Neural-network predictions (not first-principles results):

[ML-HSE06] Si₀.₆₃Al₀.₃Sc₀.₀₇O₁.₀₄₄N₀.₅₁₄ glass (remark: a learned potential made the glass): predicted E_g including tail states = 4.29 eV
[ML-r2SCAN] In₂Ir₇La₁₃Rh (Cmce, orthorhombic): plasma energy = 1.93 eV
[an ML model of a dielectric-dependent hybrid+SOC] β-(AlₓGa₁₋ₓ)₂O₃ (x = 0.125)/β-Ga₂O₃ interface on β-Al₀.₅In₀.₅GaO₃(001) (remark: this method failed a lab check): E_c(β-Ga₂O₃) - E_c(β-Al₀.₂₅Ga₁.₇₅O₃) = -0.18 eV
[ML-PBEsol] Bi₂GeY₄ (110) surface (I-42d, tetragonal): surface energy γ = 0.96 J m⁻²
[ML-r2SCAN] B₂Be₂RbS₈ (Pbcn, orthorhombic): high-frequency dielectric constant ε_∞ = 4.20
[ML-HSE06] Cs2AgVS4 (Fddd): formation enthalpy = -1.10 eV atom⁻¹
[ML-r2SCAN with HSE06 band edges] Ag₂F₆Hf (P-62m, hexagonal), sulfur-for-fluorine substitution (SF) (remark: further charges may be stable): ε(0/−1) − E_v = 2.52 eV
[ML-HSE06 with spin-orbit coupling] Rb8CaO5 (R-3m): predicted bandgap energy = 2.31 eV
[ML-r2SCAN with HSE06 band edges] ZnP₂ (zinc diphosphide) (P2₁/c, monoclinic), copper-for-phosphorus substitution (CuP) (remark: further charges may be stable): ε(0/−1) − E_v = 0.91 eV
[ML-r2SCAN] F₃Li (Pnma, orthorhombic), 300 K: isotope-pure lattice thermal conductivity (LTC) = 2.58 W/mK
[ML-r2SCAN+U] AlO₆WYYb (P-1, triclinic): formation enthalpy = -3.18 eV atom⁻¹
[ML-r2SCAN] AlBiO₃ (R3m, rhombohedral): r2SCAN electronic dielectric constant = 5.19
[ML-r2SCAN] Sn (Fd-3m), dilute Ga solute: solution energy relative to the elemental solute = 0.20 eV
[an ML model of the study of adsorption in HSE06+D4 (starting from r2SCAN+rVV10's structures)] As₄Os₅S₆ (11-1) surface (P2₁/c, monoclinic): HSE06+D4 adsorption energy of oxygen = 0.43 eV
[ML-r2SCAN+rVV10 with HSE06 band edges] La₂SiO₅ (10-1) (P2₁/c) covered by YN (100) (Fm-3m): E_v(YN) - E_v(La₂SiO₅) = 2.86 eV
[an ML model of a dielectric-dependent hybrid+SOC] SrSnO₃/KTaO₃ interface on SrTiO₃(001) (remark: this method failed a lab check): E_v(SrSnO₃) - E_v(KTaO₃) = -0.37 eV